Estimates, from a fitted model

For each compound: ML-estimated highest optical phonon frequency [cm-1]; ML-estimated bulk modulus [GPa]; ML-estimated hardness [GPa]; ML-estimated thermal conductivity [W/(cm K)]; ML-estimated volume per atom [Å³]
SrNa2CBrS3: 990 26.2 1.18 0.0102 23.4
BaGe3RuO9: 920 84 7.1 0.0226 14.47
K3TbGe2O7: 840 63 4.11 0.0184 16.55
Y4Mn2Zn2Fe2O15: 680 179 10.8 0.0260 11.41
cobalt europium oxide (Co2EuO4): 680 159 8.9 0.051 11.44
Hf0.52Ti0.48SiO4: 1000 215 16.4 0.069 10.56
Tb5Si2Ge2: 300 80 5.3 0.054 23.3
P21/c KSeCP: 1500 14.1 1.41 0.0177 26.2